Formula	Symmetry	Functional	Remark	Predicted bandgap energy [eV]
C3H8N10O4	No. 2	ML-hybrid DFT (HSE06)	-	3.7
BeAs2O6	No. 3	ML-hybrid DFT (HSE06)	-	5.0
HfTiBeOsBr12	No. 2	ML-hybrid DFT (HSE06)	-	1.9
SrLaPSe	No. 160	ML-hybrid DFT (HSE06)	-	1.5
RbAg2SbS4	No. 154	ML-hybrid DFT (HSE06)	-	1.7
Y2AgAuSe4	No. 187	ML-DD-r²SCANH with spin-orbit coupling	-	2.8
LaNb7N10	No. 186	ML-hybrid DFT (HSE06)	-	0.0
Ba3Sr2Sn10H30O30	No. 12	ML-DD-RSH-CAM with spin-orbit coupling	-	4.4
LiCaSb	No. 62	ML-HSE06+D3	-	1.1
RbBiSiS4	No. 91	ML-hybrid DFT (HSE06)	-	2.7
Ra3Ga4O9	Ccc2	ML-hybrid DFT (HSE06)	-	4.3
Ba7Lu4Pa4BeO24	No. 12	ML-hybrid DFT (HSE06)	-	5.0
Rb2HfBr4Cl2	C2/m	ML-hybrid DFT (HSE06)	-	4.3
Rb2NiH4	No. 139	ML-hybrid DFT (HSE06)	-	3.2
thulium hydroxide	No. 111	ML-hybrid DFT (HSE06)	4f levels left out	5.9
LaGe2PPd7	I-4m2	ML-hybrid DFT (HSE06)	-	0.0
SrLu2Ag2GeSe6	No. 3	ML-hybrid DFT (HSE06)	-	1.7
Fr2RbH3	No. 139	ML-hybrid DFT (HSE06)	-	2.8
Na16Hg3Te8	No. 123	ML-hybrid DFT (HSE06)	-	1.3
CuTcO4	No. 63	ML-hybrid DFT (HSE06)	-	1.3
Au2SnP	No. 59	ML-hybrid DFT (HSE06)	-	0.0
Sr7Ca14I6F36	No. 174	ML-hybrid DFT (HSE06)	-	5.2
ZnNiVO(PO4)2	No. 62	ML-hybrid DFT (HSE06)	-	3.5
MgPd6Sb	No. 123	ML-hybrid DFT (HSE06)	-	0.0